Compound  Space group  Method  Birefringence at 589 nm
LiSrYS3  Cmcm  ML-r²SCAN shifted to the HSE06 gap  0.051
Ca4Ge3Mg8Si3  No. 2  ML-r²SCAN shifted to the HSE06 gap  0.57
C13H9GaN5O5  No. 15  ML-r²SCAN+rVV10 shifted to the HSE06 gap  0.44
C6H15ClN2S  P-1  ML-r²SCAN+rVV10 shifted to the HSE06 gap  0.187
vanadomalayaite (CaO5SiV)  -  ML-r²SCAN+U shifted to the HSE06 gap  0.40
As2Ca2CdHgS2Se6  No. 2  ML-r²SCAN+rVV10 shifted to the HSE06 gap  0.39
K2CuNiF6  P4/mmm  ML-r²SCAN+U shifted to the HSE06 gap  0.076
Mo3WO12  Pmmn  ML-r²SCAN shifted to the HSE06 gap  0.202
La2Tm3Ta6Al3V6O42  P-3m1  ML-r²SCAN shifted to the HSE06 gap  0.035
Na2Ge(PO3)2  C2/m  ML-r²SCAN shifted to the HSE06 gap  0.102
ClO4TcZn  No. 12  ML-r²SCAN shifted to the HSE06 gap  0.041
Cl3Cs2Rb  No. 63  ML-r²SCAN+rVV10 shifted to the HSE06 gap  0.0040